Estimates for ideal, clean interfaces

Formula	Theory	Work of separation [J m⁻²]
film of hexagonal LiPd(10-11) on fcc Cu(100)	surrogate r²SCAN+rVV10	2.73